Values estimated by a neural network for real and hypothetical materials (not first-principles results)

Crystal; Space group; Case; Theory; Remark; Result
non-crystalline Al0.75Sr0.13Y0.12O1.44; -; -; ML-r2SCAN; a learned potential made the glass; formation energy -3.24 eV/atom
film of Sn (100) on La2SiO5 (100); -; -; ML-r2SCAN+rVV10 with HSE06 band edges; -; electron barrier 2.58 eV
Mo2C on InGaAs2(001); -; -; ML-r2SCAN; -; interface energy 1.57 J/m²
InGaSb2; P-4m2; (001) surface, from the bulk band edges; ML-r2SCAN; -; ionization potential 4.43 eV
TiNiGa/GaAs (110) interface; -; -; ML-r2SCAN; -; interface energy 0.88 J/m²
Ag2TmEr; Fm-3m; -; ML-r2SCAN; -; resistivity at 300 K 19.0 μΩ cm
TaRbGe3O9; P-6c2; -; ML-G0W0 with spin-orbit coupling; -; estimated band gap 6.56 eV
C14H8N6O4Pb; P21212; (0 0 1)-oriented surface, from the bulk band edges; ML-r2SCAN; -; ionization potential 6.10 eV
InCaK2F7; Imma; In_Ca + Ca_In antisite pair, charge: 0; ML-r2SCAN; -; energy to exchange two nearby atoms 0.52 eV
non-crystalline Se0.46As0.39In0.15; -; -; ML-r2SCAN with HSE06's shift; "a learned potential made the glass; this method failed a lab check"; estimated Tauc gap 1.27 eV
non-crystalline silicon boron aluminum oxynitride (B/(Si+B+Al) = 0.39, Al/(Si+B+Al) = 0.2, N/(N+O) = 0.22); -; -; ML-r2SCAN; a learned potential made the glass; static dielectric constant 4.98
Mo2Mn2Y3Sr4O18; P1; -; ML-HSE06; -; estimated band gap 1.54 eV